Machine-learning estimates, not calculations

Within ML-predicted r2SCAN+rVV10, the fcc Al (100)/rhombohedral MoB2 (10-14) interface is found to have an interfacial work of separation of 2.78 J/m². a Ti (0001)/Y2SiO5 (−111) stack was studied in ML-predicted r2SCAN+rVV10 (remark: this method failed a lab check: a work of adhesion's change between two substrates), where its interfacial work of separation equals 1.98 J/m². Within ML-predicted r2SCAN+rVV10, Pm-3n Nb3Au(110) on I4/mcm TiSb2(101) is found to have an interfacial work of separation of 3.09 J/m². the α-Pt2Si (101)/monoclinic ZrTe3 (10-1) interface was studied in ML-predicted r2SCAN+rVV10, where its interfacial work of separation equals 1.26 J/m². Within ML-predicted r2SCAN+rVV10, I4/mcm TiSb2(110) on Fm-3m NaCl(100) (remark: this method failed a lab check: work of separation) is found to have an interfacial work of separation of 0.25 J/m². Within ML-predicted r2SCAN+rVV10, the orthorhombic ScSi (010)/cubic LaRu2 (100) interface is found to have an interfacial work of separation of 2.85 J/m². Within ML-predicted r2SCAN+rVV10, a Fe (110)/MoO2 (010) stack (remark: this method has passed no lab check, and failed one on pairs that react) is found to have an interfacial work of separation of 2.37 J/m². the hexagonal Tc (10-11)/fcc Co (100) interface was studied in ML-predicted r2SCAN+rVV10, where its interfacial work of separation equals 5.19 J/m². Within ML-predicted r2SCAN+rVV10, the tetragonal Zr3Si (110)/bcc W (110) interface is found to have an interfacial work of separation of 4.62 J/m². Within ML-predicted r2SCAN+rVV10, the orthorhombic CaBr2 (010)/tetragonal Ba2CaWO6 (110) interface is found to have an interfacial work of separation of 0.5 J/m². the hexagonal NiSb (0001)/cubic PbTe (111) interface was studied in ML-predicted r2SCAN+rVV10 (remark: this method failed a lab check: work of separation), where its interfacial work of separation equals 1.58 J/m². Within ML-predicted r2SCAN+rVV10, Pm-3m NdCd(111) on Fm-3m Be2C(111) (remark: this method failed a lab check: work of separation) is found to have an interfacial work of separation of 1.42 J/m². Within ML-predicted r2SCAN+rVV10, the cubic TiRu (111)/D0a TaNi3 (001) interface is found to have an interfacial work of separation of 4.37 J/m². Within ML-predicted r2SCAN+rVV10, the tetragonal TaAs (103)/orthorhombic GeAsSe (001) interface (remark: this method failed a lab check: work of separation) is found to have an interfacial work of separation of 0.33 J/m². the antiperovskite Ti3InN (110)/cubic LuRh2 (110) interface was studied in ML-predicted r2SCAN+rVV10, where its interfacial work of separation equals 5.23 J/m². Within ML-predicted r2SCAN+rVV10, the orthorhombic Sr2Ta2O7 (010)/cubic NaCl (110) interface is found to have an interfacial work of separation of 0.67 J/m². the ferroelectric orthorhombic HfO2 (100)/cubic Cs2PtCl6 (100) interface was studied in ML-predicted r2SCAN+rVV10, where its interfacial work of separation equals 0.28 J/m². the L12 ScRh3 (110)/cubic GaAs (110) interface was studied in ML-predicted r2SCAN+rVV10 (remark: this method failed a lab check: work of separation), where its interfacial work of separation equals 3.09 J/m². the cubic LaPd3 (111)/rhombohedral SnSb2Te4 (0001) interface was studied in ML-predicted r2SCAN+rVV10 (remark: this method failed a lab check: work of separation), where its interfacial work of separation equals 1.32 J/m². the AlB2-type ThNi2 (10-10)/cubic ZnS (110) interface was studied in ML-predicted r2SCAN+rVV10 (remark: this method failed a lab check: work of separation), where its interfacial work of separation equals 1.86 J/m². Within ML-predicted r2SCAN+rVV10, the hexagonal Pd2Si (11-21)/orthorhombic BaPd (010) interface is found to have an interfacial work of separation of 1.8 J/m². the δ-Ni2Si (100)/AlB2-type YbSi2 (10-11) interface was studied in ML-predicted r2SCAN+rVV10, where its interfacial work of separation equals 3.01 J/m². Within ML-predicted r2SCAN+rVV10, the rock-salt TbAs (100)/monoclinic TaSb2 (20-1) interface is found to have an interfacial work of separation of 0.84 J/m². Within ML-predicted r2SCAN+rVV10, Fm-3m VH2(111) on P-421c Pd4Se(100) is found to have an interfacial work of separation of 3.03 J/m². Within ML-predicted r2SCAN+rVV10, V(110) on Ti2N(101) (anti-rutile structure) (remark: this method has passed no lab check, and failed one on pairs that react) is found to have an interfacial work of separation of 3.98 J/m². the tetragonal TeO2 (110)/fluorite ThO2 (111) interface was studied in ML-predicted r2SCAN+rVV10, where its interfacial work of separation equals 0.6 J/m². Within ML-predicted r2SCAN+rVV10, the defect chalcopyrite ZnIn2Se4 (001)/orthorhombic BaTiO3 (100) interface is found to have an interfacial work of separation of 1.08 J/m². Within ML-predicted r2SCAN+rVV10, Cmcm CaAg(111) on Pm-3m Pd3Sn(100) is found to have an interfacial work of separation of 2.93 J/m². the cubic TiRu (100)/cubic DyH2 (111) interface was studied in ML-predicted r2SCAN+rVV10, where its interfacial work of separation equals 3.01 J/m². Pnma Ru2Si(010) on Pn-3m Cu2O(110) was studied in ML-predicted r2SCAN+rVV10 (remark: this method failed a lab check: work of separation), where its interfacial work of separation equals 2.35 J/m². Within ML-predicted r2SCAN+rVV10, the hexagonal C (0001)/cubic LaPd3 (111) interface is found to have an interfacial work of separation of 0.77 J/m². P63/mmc Nb4AlC3(0001) on P-3m1 BaMg2Bi2(0001) was studied in ML-predicted r2SCAN+rVV10 (remark: this method failed a lab check: work of separation), where its interfacial work of separation equals 2.07 J/m².